Estimates for ideal, clean interfaces

crystal; functional; remark; interfacial work of separation [J m-2]
TaN(10-10) (P-6m2)/fcc Rh(110) stack; ML-predicted r2SCAN+rVV10; -; 2.8
cubic Laves phase PrPt2(110)/rutile RuO2(100) stack; ML-predicted r2SCAN+rVV10; -; 3.61
bcc Nb(100)/cubic Cu3VS4(100) stack; ML-predicted r2SCAN+rVV10; this method failed a lab check: work of separation; 2.71
fcc Al(111)/trigonal Ag2BaS2(10-11) stack; ML-predicted r2SCAN+rVV10; this method failed a lab check: work of separation; 0.85
rhombohedral TlBiS2(0001)/orthorhombic Sr2SnS4(100) stack; ML-predicted r2SCAN+rVV10; -; 0.55
Pm-3m PrB6(111) on Pm-3m HoTl(111); ML-predicted r2SCAN+rVV10; -; 1.84
Sr(111) deposited on SrMoO4(001) (scheelite type); ML-predicted r2SCAN+rVV10; this method failed a lab check: a work of adhesion's change between two substrates; 0.9
R-3c Zr3O(0001) on Fm-3m Co2MnAl(100); ML-predicted r2SCAN+rVV10; -; 4.39